{"compound": "Pbam Y4C5(110)/Pm-3m Ti3AlC(100) junction", "method": "ML-r2SCAN+rVV10", "remark": "this method failed a lab check", "work of separation per unit area [J/m^2]": 2.5}